Machine-learning estimates, not calculations

Task: estimate the ML-estimated r2SCAN+rVV10 result for cubic gallium nitride (110)/orthorhombic germanium selenide (001).
Answer: W<sub>sep</sub> 1.09 J m-2

Task: estimate the ML-estimated r2SCAN+rVV10 result for P-6m2 WC(11-20) on C2/m Ca3V2O8(11-2) (remark: this method failed a lab check: work of separation).
Answer: W<sub>sep</sub> 1.97 J m-2

Q: What does ML-estimated r2SCAN+rVV10 give for cubic nickel monoaluminide (110)/cubic strontium fluoride (111) (remark: this method failed a lab check: work of separation)?
A: The W<sub>sep</sub> is 0.48 J m-2.

Task: estimate the ML-estimated r2SCAN+rVV10 result for the interface between cerium(111) and Sr-terminated orthorhombic perovskite-type strontium stannate (010) (remark: this method failed a lab check: a work of adhesion's change between two substrates).
Answer: W<sub>sep</sub> 1.54 J m-2

Task: estimate the ML-estimated r2SCAN+rVV10 result for the interface between cerium(111) and Zr-terminated orthorhombic perovskite-type strontium zirconate (010) (remark: this method failed a lab check: a work of adhesion's change between two substrates).
Answer: W<sub>sep</sub> 1.67 J m-2

Task: estimate the ML-estimated r2SCAN+rVV10 result for rhombohedral gallium oxide (0001)/cubic strontium oxide (100).
Answer: W<sub>sep</sub> 1.67 J m-2

Q: What does ML-estimated r2SCAN+rVV10 give for hexagonal pentatitanium trisilicide (0001)/rhombohedral bismuth selenide (0001) (remark: this method failed a lab check: work of separation)?
A: The W<sub>sep</sub> is 2.55 J m-2.

Task: estimate the ML-estimated r2SCAN+rVV10 result for hexagonal tantalum disilicide (10-10)/trigonal nickel ditelluride (0001).
Answer: W<sub>sep</sub> 1.72 J m-2

Task: estimate the ML-estimated r2SCAN+rVV10 result for tetragonal Ir<sub>3</sub>Si(101)/tetragonal MnIr(110).
Answer: W<sub>sep</sub> 4.99 J m-2

Q: What does ML-estimated r2SCAN+rVV10 give for tetragonal VNi<sub>3</sub>(112)/orthorhombic LiC(101) (remark: this method failed a lab check: work of separation)?
A: The W<sub>sep</sub> is 1.85 J m-2.

Q: What does ML-estimated r2SCAN+rVV10 give for Fm-3m LaN(100) on P42/mbc SeO2(100)?
A: The W<sub>sep</sub> is 0.96 J m-2.

Q: What does ML-estimated r2SCAN+rVV10 give for tetragonal Zr<sub>9</sub>S<sub>2</sub>(001)/cubic YPo(100)?
A: The W<sub>sep</sub> is 1.78 J m-2.

Task: estimate the ML-estimated r2SCAN+rVV10 result for orthorhombic yttrium monosilicide (001)/cubic zinc selenide (110) (remark: this method failed a lab check: work of separation).
Answer: W<sub>sep</sub> 0.96 J m-2

Q: What does ML-estimated r2SCAN+rVV10 give for cubic iridium(111)/tetragonal NbPd<sub>3</sub>(101)?
A: The W<sub>sep</sub> is 5.5 J m-2.

Task: estimate the ML-estimated r2SCAN+rVV10 result for R-3m MoB2(01-12) on F-43m ZnTe(110) (remark: this method failed a lab check: work of separation).
Answer: W<sub>sep</sub> 1.2 J m-2

Task: estimate the ML-estimated r2SCAN+rVV10 result for hexagonal tungsten diselenide (0001)/tetragonal Cu<sub>2</sub>HgGeS<sub>4</sub>(103).
Answer: W<sub>sep</sub> 0.29 J m-2